formula  space group  case  method  remark  result
CaF2(111) on an Au(111) substrate, fit 3  -  -  ML-r2SCAN+rVV10  this method failed a lab check  ideal work of separation (W_sep) 0.5 J/m²
tetragonal EuH2SiO4  I-42d, no. 122  -  ML-r²SCAN  -  hole effective mass mp* 39 m0
orthorhombic TaTeH3C2I5F3  Cmc21, no. 36  -  ML-r2SCAN+rVV10  -  conduction-band effective mass 2.4 m0
double-layer ZrRhSe4  -  -  ML-r2SCAN+rVV10  this method failed a lab check  work of adhesion (Wad) 0.37 J/m²
CuGaSe2(110) covered by BaS(100)  -  -  ML-r2SCAN+rVV10 with HSE06 band edges  -  ΔEv (BaS relative to CuGaSe2) -1.1 eV
orthorhombic Sb2Nb3O12  Pbcn, no. 60  -  ML-HSE06  -  predicted band gap 0.0 eV
monoclinic B2OsO5(O2)  P21, no. 4  -  ML-r²SCAN  -  predicted band gap 1.5 eV
orthorhombic RbIn(PO4)(OH)  Cmcm, no. 63  -  ML-r2SCAN, quasi-harmonic to first order  -  r2SCAN-calculated average linear thermal expansivity at T = 300 K 13 10⁻⁶/K
orthorhombic CuInHfSe3  Cmcm, no. 63  Cu_{Hf}  ML-r2SCAN with HSE06 band edges  further charges may be stable  ε(1-/0) − Ev 0.0 eV
NbN(100)/1L-BiOCl junction  -  -  ML-r2SCAN+rVV10 with HSE06 band edges  this method failed a lab check  n-SBH -0.6 eV
Zr4TiC5  I4/mmm  -  ML-r²SCAN  -  plasma energy 3.2 eV
InAs/In0.4375Al0.4375Ga0.125As0.375P0.125Sb0.5 on InP(001)  -  -  ML-HSE06+SOC  this method failed a lab check  ΔEv (InAs relative to In0.4375Al0.4375Ga0.125As0.375P0.125Sb0.5) -0.2 eV
Sr3Ti2O7(001) covered by SiSe2(110)  -  -  ML-r2SCAN+rVV10 with HSE06 band edges  -  ΔEv (SiSe2 relative to Sr3Ti2O7) -1.2 eV
As2Te3(001) on a Ca4As2O(001) substrate  -  -  ML-r2SCAN+rVV10  this method failed a lab check  ideal work of separation (W_sep) 0.7 J/m²
Sr2MgO4  I4/mmm  (100) surface  ML-r²SCAN  -  work function Φ 4.3 eV
tetragonal NiPd2Zn(111) surface  P4/mmm, no. 123  -  ML-r²SCAN  -  S adsorption energy (r2SCAN) -1.7 eV
Pb(111) on TiO2-ended SrTiO3(001) (cubic perovskite structure)  -  -  ML-r2SCAN+rVV10 with HSE06 band edges  -  n-SBH 0.3 eV
orthorhombic Y2TiCrTc2Pd3  P2221, no. 17  -  ML-r²SCAN  -  plasma energy 2.5 eV
monoclinic Cs2CdHf5N8  P2/m, no. 10  -  ML-r²SCAN  -  predicted band gap 1.4 eV
TiIr3/ZnO(0001) Schottky junction  -  -  ML-r2SCAN with HSE06 band edges  this method failed a lab check  n-SBH -0.6 eV
orthorhombic YBi3(001) surface  Pnma, no. 62  -  ML-r2SCAN+rVV10  -  work function Φ 4.1 eV
AlSb  -  Al_{i}  ML-r2SCAN+rVV10 with HSE06 band edges  further charges may be stable  ε(0/1+) − Ev 1.7 eV
orthorhombic Ba2Pd2In  Immm, no. 71  -  ML-r²SCAN  -  formation energy -0.6 eV per atom
rhombohedral BInF6  R-3, no. 148  -  ML-r²SCAN  -  static εr 4.9